Output of a DFT surrogate for possibly hypothetical materials (not simulated directly).

Q: What does ML-r2SCAN+rVV10 give for KBaTaS4 (P2_1/m)?
A: The bulk modulus −V(∂P/∂V) is 21 GPa.

Q: What does ML-r2SCAN meta-GGA give for Yb4Zn17Ga2Pt2Au (Pmm2)?
A: The bulk modulus −V(∂P/∂V) is 86 GPa.

Q: What does ML-r2SCAN meta-GGA give for HfAlGa5 (P4/mmm)?
A: The bulk modulus −V(∂P/∂V) is 85 GPa.

Task: estimate the ML-r2SCAN+rVV10 result for La2SnCrBi (P4/mmm).
Answer: bulk modulus −V(∂P/∂V) 57 GPa

Task: estimate the ML-r2SCAN meta-GGA result for Ge3Ga (Cmcm).
Answer: bulk modulus −V(∂P/∂V) 66 GPa

Q: What does ML-r2SCAN meta-GGA give for MoSi (P4/nmm)?
A: The bulk modulus −V(∂P/∂V) is 235 GPa.

Task: estimate the ML-r2SCAN meta-GGA result for BaZnAl3 (C222).
Answer: bulk modulus −V(∂P/∂V) 53 GPa

Task: estimate the ML-r2SCAN meta-GGA result for CaLaZr6Pt2B2 (P2_1/m).
Answer: bulk modulus −V(∂P/∂V) 94 GPa

Task: estimate the ML-r2SCAN+rVV10 result for C3H5As3S (P2_1/c).
Answer: bulk modulus −V(∂P/∂V) 14 GPa

Q: What does ML-r2SCAN meta-GGA give for HfP3C2S2 (P-3m1)?
A: The bulk modulus −V(∂P/∂V) is 25 GPa.

Task: estimate the ML-r2SCAN meta-GGA result for CoRu2Ga3 (P4/mmm).
Answer: bulk modulus −V(∂P/∂V) 202 GPa

Task: estimate the ML-r2SCAN meta-GGA result for Y3Mg3PdAu2 (P-62m).
Answer: bulk modulus −V(∂P/∂V) 76 GPa

Task: estimate the ML-r2SCAN+rVV10 result for BaYCuSe3 (Pnma).
Answer: bulk modulus −V(∂P/∂V) 52 GPa

Q: What does ML-r2SCAN meta-GGA give for AlRuCuGa (Pmmm)?
A: The bulk modulus −V(∂P/∂V) is 179 GPa.

Task: estimate the ML-r2SCAN meta-GGA result for TlZn5NiPd11 (P4/mmm).
Answer: bulk modulus −V(∂P/∂V) 159 GPa

Task: estimate the ML-r2SCAN meta-GGA result for Nd3Ni3Si7 (P4_2/mnm).
Answer: bulk modulus −V(∂P/∂V) 119 GPa

Q: What does ML-r2SCAN+U give for Mg2NiMo3F15 (C2/c)?
A: The bulk modulus −V(∂P/∂V) is 62 GPa.

Task: estimate the ML-r2SCAN meta-GGA result for Sr4Cu3Au (P4/mmm).
Answer: bulk modulus −V(∂P/∂V) 34 GPa

Q: What does ML-r2SCAN meta-GGA give for NbRuB3 (Cmcm)?
A: The bulk modulus −V(∂P/∂V) is 303 GPa.

Task: estimate the ML-r2SCAN meta-GGA result for SrMnSn (P4/nmm).
Answer: bulk modulus −V(∂P/∂V) 42 GPa

Q: What does ML-r2SCAN meta-GGA give for Sc3Mg2Ru (P4/mmm)?
A: The bulk modulus −V(∂P/∂V) is 62 GPa.

Q: What does ML-r2SCAN meta-GGA give for La10Dy5Hf3Bi18 (P3m1)?
A: The bulk modulus −V(∂P/∂V) is 57 GPa.

Q: What does ML-r2SCAN+U give for V2CoCu5Ru2O18 (P1)?
A: The bulk modulus −V(∂P/∂V) is 121 GPa.

Q: What does ML-r2SCAN+rVV10 give for CsEuCl3 (Pm-3m)?
A: The bulk modulus −V(∂P/∂V) is 26 GPa.